Surrogate-model predictions

{"formula": "tetragonal GeO₂(100)/BaO(100) junction", "xc": "ML-predicted r2SCAN+rVV10", "work of interfacial separation [J/m2]": 0.53}
{"formula": "HfSi(001)/MgBe₂N₂(0001) junction", "xc": "ML-predicted r2SCAN+rVV10", "remark": "this method failed a lab check: work of separation", "work of interfacial separation [J/m2]": 1.03}
{"formula": "GdVO₄(100)/TbAsO₄(100) junction", "xc": "ML-predicted r2SCAN+rVV10", "work of interfacial separation [J/m2]": 1.66}
{"formula": "Pm-3m NdHg(110) on Pnma CaTiO3(100)", "xc": "ML-predicted r2SCAN+rVV10", "remark": "this method failed a lab check: work of separation", "work of interfacial separation [J/m2]": 1.88}
{"formula": "W₅Si₃(101)/hexagonal MoS₂(0001) junction", "xc": "ML-predicted r2SCAN+rVV10", "remark": "this method failed a lab check: work of separation", "work of interfacial separation [J/m2]": 1.06}
{"formula": "CoSn(101̄0)/δ-NbN(100) junction", "xc": "ML-predicted r2SCAN+rVV10", "work of interfacial separation [J/m2]": 2.14}
{"formula": "Al-terminated AlB₂(0001) covered by Rh(001)", "xc": "ML-predicted r2SCAN+rVV10", "remark": "this method has passed no lab check, and failed one on pairs that react", "work of separation (WoS) [J/m2]": 5.87}
{"formula": "V₂O₅(001)/CaO₂H₂(0001) junction", "xc": "ML-predicted r2SCAN+rVV10", "work of interfacial separation [J/m2]": 0.35}
{"formula": "Nb₃Te(110)/CdP₂(100) junction", "xc": "ML-predicted r2SCAN+rVV10", "remark": "this method failed a lab check: work of separation", "work of interfacial separation [J/m2]": 2.97}
{"formula": "Ru(0001)/TiGa₃(001) junction", "xc": "ML-predicted r2SCAN+rVV10", "work of interfacial separation [J/m2]": 4.5}
{"formula": "LaCuOSe(100)/Sr₂Ta₂O₇(010) junction", "xc": "ML-predicted r2SCAN+rVV10", "work of interfacial separation [J/m2]": 0.88}
{"formula": "Fm-3m Al(110) on Im-3m W(100)", "xc": "ML-predicted r2SCAN+rVV10", "work of interfacial separation [J/m2]": 4.97}
{"formula": "IrGe₄(101̄0)/Bi₂O₂S(110) junction", "xc": "ML-predicted r2SCAN+rVV10", "remark": "this method failed a lab check: work of separation", "work of interfacial separation [J/m2]": 0.84}
{"formula": "CoSi(100)/Ir₂P(100) junction", "xc": "ML-predicted r2SCAN+rVV10", "work of interfacial separation [J/m2]": 4.66}
{"formula": "YMg(100)/SbI₃(101̄1) junction", "xc": "ML-predicted r2SCAN+rVV10", "remark": "this method failed a lab check: work of separation", "work of interfacial separation [J/m2]": 2.69}
{"formula": "CdSnAs₂(110)/InAs(110) junction", "xc": "ML-predicted r2SCAN+rVV10", "work of interfacial separation [J/m2]": 1.34}
{"formula": "MnIr(110)/CaF₂(110) junction", "xc": "ML-predicted r2SCAN+rVV10", "remark": "this method failed a lab check: work of separation", "work of interfacial separation [J/m2]": 0.99}
{"formula": "TaB(010)/NaF(100) junction", "xc": "ML-predicted r2SCAN+rVV10", "remark": "this method failed a lab check: work of separation", "work of interfacial separation [J/m2]": 1.5}
{"formula": "MgPdF₆(011̄2)/ilmenite-type CaSnO₃(0001) junction", "xc": "ML-predicted r2SCAN+rVV10", "work of interfacial separation [J/m2]": 0.82}
{"formula": "Fd-3m YIr2(100) on Im-3m Mo(100)", "xc": "ML-predicted r2SCAN+rVV10", "work of interfacial separation [J/m2]": 4.55}
{"formula": "Pm-3m KMnF3(100) on P-43m Cu3TaTe4(100)", "xc": "ML-predicted r2SCAN+rVV10", "work of interfacial separation [J/m2]": 0.68}
{"formula": "P6/mmm LaGa2(10-11) on Pmn21 TaIrTe4(001)", "xc": "ML-predicted r2SCAN+rVV10", "work of interfacial separation [J/m2]": 0.76}
{"formula": "MgAu(100)/NdS(100) junction", "xc": "ML-predicted r2SCAN+rVV10", "work of interfacial separation [J/m2]": 1.29}
{"formula": "1T'-MoTe₂(001)/Mg₂Sn(110) junction", "xc": "ML-predicted r2SCAN+rVV10", "remark": "this method failed a lab check: work of separation", "work of interfacial separation [J/m2]": 0.41}